These calculated values have been blurred a little, so none is exact

Crystal	Symmetry	System	Method	Remark	Result
monoclinic HfO2	P21/c	S on O's site next to Sr on Hf's site	approximate hybrid DFT (HSE06)	the host may rearrange around Sr_Hf(0)	Eb (neutral pair from neutral constituents, positive = bound) 2.9 eV
Al2O3	R-3c	Be migration by the interstitial mechanism, corundum, charge +2	approximate hybrid DFT (HSE06)	-	3D migration barrier 1.76 eV
4H-carborundum	-	vacancy–fluorine complex (v_Si–F_C)	approximate hybrid DFT (HSE06)	-	transition level ε(-1/-2) measured from the VBM 2.52 eV